| Formula | Space group | Case | Method | Remark | Result |
|---|---|---|---|---|---|
| Co<sub>60</sub>Te<sub>25</sub>Si<sub>12</sub>Al<sub>3</sub> glass | - | - | ML-r2SCAN | a learned potential made the glass | ρ 7.26 g cm⁻³ |
| F-43m AlSb (100) on a Fm-3m Cs2PtCl6 (100) substrate | - | - | ML-r2SCAN+rVV10 | this method failed a lab check | interfacial work of separation 0.19 J m-2 |
| Y<sub>4</sub>CBi<sub>2</sub> | I4/mmm | (001)-oriented surface | ML-r2SCAN | - | E<sub>vac</sub> − E<sub>F</sub> 2.72 eV |
| Mo<sub>3</sub>Si contact to Cd<sub>2</sub>SeTe(110) | - | - | ML-r2SCAN with HSE06 band edges | this method failed a lab check | E<sub>c</sub> − E<sub>F</sub> at the interface -0.21 eV |
| Ni<sub>5</sub>Ge<sub>3</sub>(100)/IrSb<sub>3</sub>(110) Schottky contact | - | - | ML-r2SCAN+rVV10 with HSE06 band edges | this method failed a lab check | E<sub>c</sub> − E<sub>F</sub> at the interface 0.75 eV |
| UBa<sub>2</sub>O<sub>5</sub> | P1 | - | ML-r2SCAN | - | CBM effective mass 37 m₀ |
| LuV6S8 | P2/m | interstitial V | ML-DD-RSH-CAM | further charges may be stable | charge-state transition level (0/+) referenced to the VBM 1.20 eV |
| K<sub>0.5</sub>Ag<sub>0.5</sub>Ta<sub>0.75</sub>Nb<sub>0.25</sub>O<sub>3</sub>/Ba<sub>0.5</sub>Pb<sub>0.5</sub>Zr<sub>0.5</sub>Sn<sub>0.5</sub>O<sub>3</sub>, coherently strained to (001)-oriented BiScO<sub>3</sub> | - | - | an ML model of a dielectric-dependent hybrid+SOC | this method failed a lab check | conduction band lineup (second layer measured from the first layer) 1.26 eV |
| TiCuNi | Cmcm | - | ML-r2SCAN | - | shear modulus G 66 GPa |
| ULi<sub>2</sub>Rb<sub>2</sub>K<sub>4</sub>TeSe<sub>5</sub> | P-1 | - | ML-r2SCAN+rVV10 | - | predicted band gap 0.91 eV |
| SnSiWO<sub>6</sub> | P2<sub>1</sub>/c | - | ML-r2SCAN | - | m<sub>h</sub> 3.4 m₀ |
| La<sub>6</sub>Zr<sub>4</sub>Sn<sub>3</sub>Ge<sub>14</sub>Pt<sub>4</sub>Rh<sub>9</sub> | P-4m2 | - | ML-r2SCAN | - | shear modulus G 50 GPa |
| NaMnBr3 | Pmm2 | - | ML-r2SCAN+U+rVV10 and HSE06 | - | ε<sub>s</sub> 7.8 |
| PdSi contact to O-terminated diamond(001) | - | - | ML-r2SCAN with HSE06 band edges | this method failed a lab check | E<sub>c</sub> − E<sub>F</sub> at the interface 2.96 eV |
| Sc2(CN2)3 | R-3c | Cr on Sc's site | ML-r2SCAN with HSE06 band edges | further charges may be stable | acceptor ionization energy (-/0) 3.66 eV |
| 28.2Al<sub>2</sub>O<sub>3</sub>-34.6MgO-33.3SiO<sub>2</sub>-3.8TiO<sub>2</sub> glass (mol%) | - | - | an ML model of a learned potential | - | ρ 2.70 g cm⁻³ |